ML estimates for materials that may not exist (not calculations):

When tetragonal PdSr [P422] is calculated with ML-r²SCAN, the estimated energy gap is 0.00 eV.

When zinc vacancy (V(Zn)) diffusion in orthorhombic ZnGeSb2 [Pna2_1] (ion charge: 2, path: the easiest) is calculated with ML-HSE06 on a learned potential's paths, the migration energy barrier is 1.27 eV.

We ran an ML model of the study of adsorption in HSE06+D4 (starting from r2SCAN's structures) on the (111) surface plane of orthorhombic OsRuLaSi2 [Cmme] and found that its energy change on hydrogen adsorption using the HSE06 hybrid functional with Grimme's D4 dispersion is -1.06 eV.

When amorphous SiYON (23.6 at.% Si, 17.1 at.% Y, 32 at.% O and 27.3 at.% N) is calculated with ML-r2SCAN+rVV10 (remark: a learned potential made the glass), the Young's modulus of elasticity is 129 GPa.

We ran ML-r2SCAN+rVV10 on amorphous SiAlON (28.3 at.% Si, 7.5 at.% Al, 56.4 at.% O and 7.7 at.% N) (remark: a learned potential made the glass) and found that its Young's modulus of elasticity is 94 GPa.

When the (100) surface plane of monoclinic Ge2O3 [C2/c] is calculated with ML-r²SCAN, the surface formation energy is 0.15 J m-2.

When amorphous lanthanum lead oxide (Pb/(La+Pb) = 0.08) is calculated with ML-r2SCAN+rVV10 (remark: a learned potential made the glass), the Young's modulus of elasticity is 71 GPa.

We ran ML-r2SCAN+rVV10 on a Pd(001)/TaN-terminated Ta2N(11−21) stack (remark: this method failed a lab check) and found that its work of separation W_sep is 4.62 J m-2.